# Learned estimates of DFT results for materials that may not exist

We ran ML-r2SCAN meta-GGA on MgAl12Ir3Os3Ru17 (I4mm) and found that its d(log moment)/d(log volume) is 6.74.
When Fe4Sn5Zn (P4/mmm) is calculated with ML-r2SCAN meta-GGA, the d(log moment)/d(log volume) is 1.01.
When Ba6MnSiSe6S5 (Fm-3) is calculated with ML-r2SCAN+rVV10, the d(log moment)/d(log volume) is 0.11.
We ran ML-r2SCAN meta-GGA on V11FeO8 (P2/m) and found that its d(log moment)/d(log volume) is 1.35.
We ran ML-r2SCAN meta-GGA on Ti3Ni2Cr (P4/mmm) and found that its d(log moment)/d(log volume) is 5.70.
When CoRh4Al3 (P4/mmm) is calculated with ML-r2SCAN meta-GGA, the d(log moment)/d(log volume) is 0.43.
When RuZn6 (Pm-3) is calculated with ML-r2SCAN meta-GGA, the d(log moment)/d(log volume) is 3.62.
We ran ML-r2SCAN meta-GGA on MnPd3Cu2 (P-3m1) and found that its d(log moment)/d(log volume) is 0.17.
When LiTi4V4Zn3O16 (C2/c) is calculated with ML-r2SCAN+U, the d(log moment)/d(log volume) is 0.27.
When Ni3Ga4Ge4 (P-43m) is calculated with ML-r2SCAN meta-GGA, the d(log moment)/d(log volume) is 2.03.
We ran ML-r2SCAN meta-GGA on CaCu2Al3 (Cmcm) and found that its d(log moment)/d(log volume) is 0.32.
When MgCoBi2 (P2/m) is calculated with ML-r2SCAN meta-GGA, the d(log moment)/d(log volume) is 1.83.